monoclinic K6MgNi3Sb2P5 (space group P2_1)
functional: ML-r2SCAN
high-frequency relative permittivity: 8.4

LiLa2Y2In2N3 (space group R-3m)
functional: ML-r2SCAN
formation enthalpy: -1.18 eV/atom

rhombohedral SnMoPb3O9 (space group R3)
functional: ML-r2SCAN
shear modulus G: 45.9 GPa

rhombohedral YRhS3 (space group R3c)
functional: ML-HSE06
estimated bandgap energy: 1.62 eV

monoclinic Rb6Sc8O15 (space group C2/m)
functional: ML-HSE06
estimated bandgap energy: 4.97 eV

Si/Si0.0625Ge0.9375 on Si0.625Ge0.375(001)
functional: ML-HSE06+SOC
remark: this method failed a lab check
ΔE_c (Si0.0625Ge0.9375 relative to Si): 0.60 eV

F-43m BeTe(110) on Im-3m W(110)
functional: ML-r2SCAN+rVV10
remark: this method failed a lab check
work of separation per unit area: 2.17 J m⁻²

hexagonal Y3B4 (space group P6/mmm)
functional: ML-r2SCAN+rVV10
estimated bandgap energy: 0.00 eV